Q: What does ML-DFT (r2SCAN) give for Ba4In7Ni4Sn8Pt3 [Cm]?
A: The worst-axis resistivity scaling figure of merit ρ0 × λ is 57 ×10⁻¹⁶ Ω m².

Task: estimate the ML-DFT (r2SCAN) result for La3Sn2GeSi [Imm2].
Answer: worst-axis resistivity scaling figure of merit ρ0 × λ 53 ×10⁻¹⁶ Ω m²

Task: estimate the ML-DFT (r2SCAN) result for TiSbTe [P2/m].
Answer: worst-axis resistivity scaling figure of merit ρ0 × λ 126 ×10⁻¹⁶ Ω m²

Q: What does ML-DFT (r2SCAN) give for CuAu6Mg8 [R-3]?
A: The worst-axis resistivity scaling figure of merit ρ0 × λ is 14.7 ×10⁻¹⁶ Ω m².

Q: What does ML-DFT (r2SCAN) give for Nb5Pt4Zn [P4/mmm]?
A: The worst-axis resistivity scaling figure of merit ρ0 × λ is 21.0 ×10⁻¹⁶ Ω m².

Q: What does ML-DFT (r2SCAN) give for PdAs4 [Immm]?
A: The worst-axis resistivity scaling figure of merit ρ0 × λ is 23.6 ×10⁻¹⁶ Ω m².

Task: estimate the ML-r²SCAN+rVV10 result for AgSnSb2Te6Pb2 [P4/mmm].
Answer: worst-axis resistivity scaling figure of merit ρ0 × λ 43.3 ×10⁻¹⁶ Ω m²

Q: What does ML-DFT (r2SCAN) give for BaSn3Ge [P4/nmm]?
A: The worst-axis resistivity scaling figure of merit ρ0 × λ is 49.4 ×10⁻¹⁶ Ω m².